Machine-learning estimates, not calculations

{"formula": "film of Pt (110) on BiTaO4 (010)", "xc": "ML-estimated r2SCAN+rVV10", "remark": "this method failed a lab check: work of separation", "work of separation [J/m²]": 1.2}
{"formula": "film of Ag (100) on cubic SrZrO3 (110)", "xc": "ML-estimated r2SCAN+rVV10", "remark": "this method failed a lab check: work of separation", "work of separation [J/m²]": 0.9}
{"formula": "film of Co2MnSn (100) on NaTlO2 (10-14)", "xc": "ML-estimated r2SCAN+rVV10", "remark": "this method failed a lab check: work of separation", "work of separation [J/m²]": 2.2}
{"formula": "film of FeNi3 (110) on Ru (0001)", "xc": "ML-estimated r2SCAN+rVV10", "work of separation [J/m²]": 4.4}
{"formula": "film of ZrSi2 (001) on FeNi (001)", "xc": "ML-estimated r2SCAN+rVV10", "work of separation [J/m²]": 3.8}
{"formula": "film of Au (111) on ScAuSn (110)", "xc": "ML-estimated r2SCAN+rVV10", "remark": "this method failed a lab check: work of separation", "work of separation [J/m²]": 2.5}
{"formula": "film of Nb5B6 (010) on AlP (110)", "xc": "ML-estimated r2SCAN+rVV10", "remark": "this method failed a lab check: work of separation", "work of separation [J/m²]": 2.9}
{"formula": "film of NbTe4 (100) on PtSn2 (110)", "xc": "ML-estimated r2SCAN+rVV10", "work of separation [J/m²]": 0.6}
{"formula": "film of ZrB2 (10-11) on MgAg (110)", "xc": "ML-estimated r2SCAN+rVV10", "work of separation [J/m²]": 2.5}
{"formula": "film of TaN (10-11) (P-62m) on Ba2Nb5O9 (001)", "xc": "ML-estimated r2SCAN+rVV10", "work of separation [J/m²]": 1.9}
{"formula": "film of V2GaC (0001) on SrF2 (110)", "xc": "ML-estimated r2SCAN+rVV10", "remark": "this method failed a lab check: work of separation", "work of separation [J/m²]": 0.5}
{"formula": "P-6m2 TaN(10-11) on P-4m2 InGaP2(112) [zincblende (110)]", "xc": "ML-estimated r2SCAN+rVV10", "remark": "this method failed a lab check: work of separation", "work of separation [J/m²]": 2.8}
{"formula": "film of Cr5B3 (001) on NbIr (100)", "xc": "ML-estimated r2SCAN+rVV10", "work of separation [J/m²]": 5.5}
{"formula": "film of YPtSb (100) on Ca3PN (100)", "xc": "ML-estimated r2SCAN+rVV10", "work of separation [J/m²]": 1.5}
{"formula": "I41/a ZrGeO4(001) on P-3m1 Nd2O2S(0001)", "xc": "ML-estimated r2SCAN+rVV10", "work of separation [J/m²]": 1.5}
{"formula": "film of LaSn3 (111) on TmIn3 (111)", "xc": "ML-estimated r2SCAN+rVV10", "work of separation [J/m²]": 1.7}